Estimated by a model fitted to DFT

compound & space group & system & functional & remark & result \\
\hline
monoclinic HfO2 & #14 & C–Fe defect pair (C_O–Fe_i) & ML-estimated HSE06 & shallow levels aren't counted & transition level above valence band (+2/+1) 2.54 eV \\
theta-Al2O3 & - & Cu–W defect pair (Cu_Al–W_Al) & ML-estimated HSE06 & shallow levels aren't counted & transition level above valence band (+2/+1) 1.87 eV \\
4H-SiC & - & Ge–K defect pair (Ge_Si–K_Si) & surrogate HSE06 & - & binding energy (positive if they attract) (between neutral defects) 0.04 eV \\